GeInS6Sb [P42nm] was studied in ML-r²SCAN, where its effective mass of a hole (m*h) equals 0.93 m₀. Within ML-HSE06, PuS4ScTl2 [Cmc21] is found to have an estimated energy band gap of 1.99 eV. Ba(SnF2)3(PF6)2 [C2/m] was studied in ML-HSE06, where its estimated energy band gap equals 5.80 eV. Within ML-r²SCAN with HSE06's shift, amorphous B51Ti36Al13 oxide (remark: a learned potential made the glass; this method failed a lab check) is found to have an estimated Tauc gap energy ET of 4.33 eV. Within ML-r²SCAN+rVV10, Tc7OsCl8F24 [P21] is found to have an estimated energy band gap of 0.94 eV. InAs/In0.5625Ga0.4375As0.625P0.375 on GaSb(001) was studied in ML-HSE06 with spin–orbit coupling (remark: this method failed a lab check), where its CBO (In0.5625Ga0.4375As0.625P0.375 − InAs) equals 0.24 eV. melt-quenched amorphous BCN (atomic ratio B:C:N = 24:55:21, mass density 3.153 g cm⁻³) was studied in ML-r²SCAN+rVV10 (remark: a learned potential made the glass), where its formation energy per atom equals 0.15 eV atom⁻¹. Ti8O13 [R-3] was studied in ML-HSE06, on the structure from r²SCANh, where its ε∞ (HSE06) equals 8.5. Cs3SbTe4 [Pnma] was studied in ML-r²SCAN, where its effective mass of a hole (m*h) equals 2.26 m₀. Within ML-r²SCAN+rVV10, amorphous Lu69Ti31 oxide (remark: a learned potential made the glass) is found to have a tensile modulus of 122 GPa. Within ML-r²SCAN+rVV10, 1L-GeS/Y(0001) is found to have an ideal work of separation (unrelaxed) of 4.75 J/m2. Within ML-HSE06, amorphous La65As35 oxide (remark: a learned potential made the glass) is found to have an estimated Eg including tail states of 4.98 eV. melt-quenched amorphous Si–Y–Mg–O (23.7 at.% Si, 8.6 at.% Y, 3.6 at.% Mg and 64 at.% O) was studied in ML-r²SCAN (remark: a learned potential made the glass), where its estimated Eg including tail states equals 4.68 eV. Within ML-HSE06 with spin–orbit coupling, the CdSeTe (Te fraction 0.8125)/InAsP (P fraction 0.4375) heterojunction on a (001) In0.5625Ga0.4375Sb substrate (remark: this method failed a lab check) is found to have a VBO (CdSe0.1875Te0.8125 − InAs0.5625P0.4375) of -0.22 eV. Within ML-r²SCAN+rVV10, AgCsMoS4 [I-4] is found to have an estimated energy band gap of 1.37 eV. Within ML-r²SCAN, amorphous Si51La49 oxynitride with 16% N (remark: a learned potential made the glass) is found to have an estimated Eg including tail states of 3.60 eV. melt-quenched amorphous Ta–Si–P–O (15.3 at.% Ta, 10.5 at.% Si, 4.2 at.% P and 69.9 at.% O) was studied in ML-r²SCAN+rVV10 (remark: a learned potential made the glass), where its formation energy per atom equals -2.89 eV atom⁻¹. CaPbAl4O8 [P21] was studied in ML-r²SCAN, where its electron band mass equals 1.05 m₀. Within ML-r²SCAN, PtTe2 on AlGaN2(10-10) is found to have a γ_int of 1.89 J/m2. Within ML-r²SCAN+rVV10, InMnNaSe3 [P-4] is found to have a K0 of 31.8 GPa. Fm-3m NaCl(100) on I41/a AgTcO4(001) was studied in ML-r²SCAN+rVV10 (remark: this method failed a lab check), where its work per unit area to separate the interface into two free surfaces equals 0.49 J/m2. Within ML-r²SCAN, the (1 0 0) facet of BaSe6SnY2 [Pmn21] is found to have an ionization potential (IP) of 5.25 eV. Within ML-r²SCAN+rVV10 with HSE06 band edges, rhombohedral Ti5Al2C3(0001)/tetragonal YPO4(100) (remark: this method failed a lab check) is found to have a ΦBn of 2.48 eV. Gd vacancy migration in CuGdO2 [P63/mmc] (ion charge: 2, path: the easiest) was studied in ML-r²SCAN on a learned potential's paths, where its activation energy for migration equals 2.28 eV.